# Machine-learning estimates for known or invented materials (not calculations)

[ML-r2SCAN+rVV10 with HSE06 band edges] Fm-3m Ag(110) on R-3c RhF3(0001) (remark: this method failed a lab check): barrier height Φ_Bn = 1.50 eV
[ML-r2SCAN+rVV10 with HSE06 band edges] P4/mmm MnIr (101) deposited on P3̄m1 BaMg₂As₂ (0001) (remark: this method failed a lab check): barrier height Φ_Bn = 0.29 eV
[ML-r2SCAN+rVV10 with HSE06 band edges] Fm-3m AcH2(110) on Fm-3m HgF2(111) (remark: this method failed a lab check): barrier height Φ_Bn = -0.24 eV
[ML-r2SCAN+rVV10 with HSE06 band edges] Pnma NiGe (001) deposited on Pm3̄m Ca₃PN (110) (remark: this method failed a lab check): barrier height Φ_Bn = 1.16 eV
[ML-r2SCAN+rVV10 with HSE06 band edges] Fm-3m Ag(100) on Fddd BaAu2P4(001) (remark: this method failed a lab check): barrier height Φ_Bn = 0.41 eV
[ML-r2SCAN+rVV10 with HSE06 band edges] Fm-3m TiC(100) on Fd-3m Si(111) (remark: this method failed a lab check): barrier height Φ_Bn = 0.40 eV
[ML-r2SCAN+rVV10 with HSE06 band edges] P4/mmm NbIr (101) deposited on I4̄2d ZnSnSb₂ (110) (remark: this method failed a lab check): barrier height Φ_Bn = 0.22 eV
[ML-r2SCAN+rVV10 with HSE06 band edges] Fm3̄m La (111) deposited on P2₁2₁2₁ GeF₂ (101) (remark: this method failed a lab check): barrier height Φ_Bn = 1.66 eV
[ML-r2SCAN+rVV10 with HSE06 band edges] P6₃/mmc Mg (0001) deposited on P1̄ HfZrO₄ (110) [baddeleyite (110)] (remark: this method failed a lab check): barrier height Φ_Bn = 0.88 eV
[ML-r2SCAN+rVV10 with HSE06 band edges] Pm-3m LaCd(110) on F-43m InP(100) (remark: this method failed a lab check): barrier height Φ_Bn = 0.27 eV
[ML-r2SCAN+rVV10 with HSE06 band edges] Fm-3m Rh(110) on R-3 ZnSnF6(01-12), fit 2 (remark: this method failed a lab check): barrier height Φ_Bn = 0.22 eV
[ML-r2SCAN+rVV10 with HSE06 band edges] P6̄m2 WC (101̄1) deposited on P4₂/mnm SnO₂ (101) (remark: this method failed a lab check): barrier height Φ_Bn = -0.13 eV
[ML-r2SCAN+rVV10 with HSE06 band edges] Fm3̄m Pd (100) deposited on Ima2 Ba₂In₂O₅ (100) (remark: this method failed a lab check): barrier height Φ_Bn = 1.38 eV
[ML-r2SCAN+rVV10 with HSE06 band edges] Pnnm NiSb₂ (110) deposited on P6₃/m Ba₄Ta₂O₉ (0001) (remark: this method failed a lab check): barrier height Φ_Bn = 3.73 eV
[ML-r2SCAN+rVV10 with HSE06 band edges] Pm3̄m CoAl (110) deposited on Fm3̄m MgO (100), fit 2 (remark: this method failed a lab check): barrier height Φ_Bn = 3.62 eV
[ML-r2SCAN+rVV10 with HSE06 band edges] Fm-3m YB12(100) on F-43m CdS(110) (remark: this method failed a lab check): barrier height Φ_Bn = 0.09 eV
[ML-r2SCAN+rVV10 with HSE06 band edges] Fm3̄m HoAs (100) deposited on P6₃mc InN (101̄0) (remark: this method failed a lab check; 4f levels left out): barrier height Φ_Bn = -0.70 eV
[ML-r2SCAN+rVV10 with HSE06 band edges] Pnma Pd3B(010) on P21/c Ca3WO6(001) (remark: this method failed a lab check): barrier height Φ_Bn = 1.30 eV
[ML-r2SCAN+rVV10 with HSE06 band edges] Fm3̄m Pt (100) deposited on R3̄m MgCN₂ (011̄2) (remark: this method failed a lab check): barrier height Φ_Bn = 3.14 eV
[ML-r2SCAN+rVV10 with HSE06 band edges] Cmc2₁ MoP₂ (010) deposited on P6₃mc AlN (0001)B, fit 2 (remark: this method failed a lab check): barrier height Φ_Bn = 2.25 eV
[ML-r2SCAN+rVV10 with HSE06 band edges] P6/mmm ThNi₂ (101̄1) deposited on Fd3̄m Si (100) (remark: this method failed a lab check): barrier height Φ_Bn = 0.51 eV
[ML-r2SCAN+rVV10 with HSE06 band edges] R3̄m HgIn (011̄2) deposited on Cmc2₁ Y₃GaO₆ (110) (remark: this method failed a lab check): barrier height Φ_Bn = 1.95 eV
[ML-r2SCAN+rVV10 with HSE06 band edges] Pm-3m CoGa(110) on P63/mmc Na3As(0001) (remark: this method failed a lab check): barrier height Φ_Bn = 0.07 eV
[ML-r2SCAN+rVV10 with HSE06 band edges] Pm-3m NiAl(110) on P-3c1 Mg4Ta2O9(0001) (remark: this method failed a lab check): barrier height Φ_Bn = 2.71 eV
[ML-r2SCAN+rVV10 with HSE06 band edges] P4/mbm Ta₃B₂ (100) deposited on C2/m BaBiO₃ (010) (remark: this method failed a lab check): barrier height Φ_Bn = -0.33 eV
[ML-r2SCAN+rVV10 with HSE06 band edges] P6₃/mmc V₂AlC (0001) deposited on C222₁ Y₃TaO₇ (010), fit 2 (remark: this method failed a lab check): barrier height Φ_Bn = 1.30 eV
[ML-r2SCAN+rVV10 with HSE06 band edges] Fm3̄m Co₂FeAl (100) deposited on C2/c LuNbO₄ (110) (remark: this method failed a lab check): barrier height Φ_Bn = 1.42 eV
[ML-r2SCAN+rVV10 with HSE06 band edges] Fm3̄m Pt (111) deposited on P3₁21 GeO₂ (101̄0) (remark: this method failed a lab check): barrier height Φ_Bn = 2.35 eV
[ML-r2SCAN+rVV10 with HSE06 band edges] Pmn21 WTe2(001) on R-3m Al4C3(0001) (remark: this method failed a lab check): barrier height Φ_Bn = 1.65 eV
[ML-r2SCAN+rVV10 with HSE06 band edges] Pnma Co₂Si (001) deposited on P4̄m2 InGaAs₂ (112) [zincblende (110)], fit 3 (remark: this method failed a lab check): barrier height Φ_Bn = -0.07 eV
[ML-r2SCAN+rVV10 with HSE06 band edges] P4/mmm NbRu (101) deposited on Pnma SrCaSn (100) (remark: this method failed a lab check): barrier height Φ_Bn = 0.19 eV
[ML-r2SCAN+rVV10 with HSE06 band edges] P4/mmm TiAlN₂ (001) [rock salt (100)] deposited on P6̄2m SrAs (101̄0), fit 2 (remark: this method failed a lab check): barrier height Φ_Bn = -0.10 eV